Estimates for ideal, clean interfaces

crystal & theory & remark & result \\
\hline
Pd2Si(0001)/CuMnAs(100) interface & estimated r²SCAN+rVV10 & - & work of interfacial separation 2.6 J/m^2 \\
Rb2HgO2(101)/KBr(110) interface & estimated r²SCAN+rVV10 & - & work of interfacial separation 0.3 J/m^2 \\
Mg2Si(111)/Na2O(110) interface & estimated r²SCAN+rVV10 & - & work of interfacial separation 1.4 J/m^2 \\
MgAl2O4(110)/AlP(110) interface & estimated r²SCAN+rVV10 & - & work of interfacial separation 1.7 J/m^2 \\
Ta5B6(010)/Nd(0001) interface & estimated r²SCAN+rVV10 & - & work of interfacial separation 3.7 J/m^2 \\
Bi2MoO6(100)/CaGeN2(101) interface & estimated r²SCAN+rVV10 & - & work of interfacial separation 2.1 J/m^2 \\
TiSe2(0001)/LaCuO2(11-20) interface & estimated r²SCAN+rVV10 & this method failed a lab check: work of separation & work of interfacial separation 0.5 J/m^2 \\
Ru5Si3(010)/Ag2ZnSnS4(001) interface & estimated r²SCAN+rVV10 & this method failed a lab check: work of separation & work of interfacial separation 1.5 J/m^2 \\
La(111) deposited on Ta-terminated TaN(10−11) (tungsten carbide type) & estimated r²SCAN+rVV10 & this method has passed no lab check, and failed one on pairs that react & work of separation (WoS) 2.9 J/m^2 \\
Pb(111) deposited on monoclinic tungsten trioxide-type WO3(001) & estimated r²SCAN+rVV10 & this method failed a lab check: a work of adhesion's change between two substrates & work of separation (WoS) 0.6 J/m^2 \\
Ni2In3(01-11)/ThP(100) interface & estimated r²SCAN+rVV10 & - & work of interfacial separation 1.5 J/m^2 \\
VB(111)/Y5Ge3(0001) interface & estimated r²SCAN+rVV10 & - & work of interfacial separation 2.7 J/m^2 \\
Ce(001) on AlPO4(10−12) (berlinite structure) & estimated r²SCAN+rVV10 & this method failed a lab check: a work of adhesion's change between two substrates & work of separation (WoS) 1.6 J/m^2 \\
FeB(001)/TbTe(100) interface & estimated r²SCAN+rVV10 & - & work of interfacial separation 1.8 J/m^2 \\
ferroelectric orthorhombic ZrO2(100)/BaSnF6(10-10) interface & estimated r²SCAN+rVV10 & - & work of interfacial separation 1.4 J/m^2 \\
Ce(111) deposited on N-terminated antiperovskite-type Ti3AlN(111) & estimated r²SCAN+rVV10 & this method has passed no lab check, and failed one on pairs that react & work of separation (WoS) 3 J/m^2 \\
Pmmn TaNi3(001) on P6/mmm YCu5(10-10) & estimated r²SCAN+rVV10 & - & work of interfacial separation 3.9 J/m^2 \\
NbC(100)/CsPbF3(110) interface & estimated r²SCAN+rVV10 & this method failed a lab check: work of separation & work of interfacial separation 0.7 J/m^2 \\
Hf5Ge3(10-10)/BaTe3(001) interface & estimated r²SCAN+rVV10 & this method failed a lab check: work of separation & work of interfacial separation 2.5 J/m^2 \\
Ni(111) deposited on FeB-type ZrSi(210) & estimated r²SCAN+rVV10 & this method has passed no lab check, and failed one on pairs that react & work of separation (WoS) 3.9 J/m^2 \\
δ-NbN(100)/LiCoO2(10-14) interface & estimated r²SCAN+rVV10 & this method failed a lab check: work of separation & work of interfacial separation 1.9 J/m^2 \\
WSi2(001)/Nb3Si(100) interface & estimated r²SCAN+rVV10 & - & work of interfacial separation 4.2 J/m^2 \\
Pm-3m ThRh3(100) on Pm-3m NiAl(110) & estimated r²SCAN+rVV10 & - & work of interfacial separation 4.3 J/m^2 \\
Pnma BaCl2(001) on P-3m1 AgScSe2(10-12) & estimated r²SCAN+rVV10 & - & work of interfacial separation 0.5 J/m^2 \\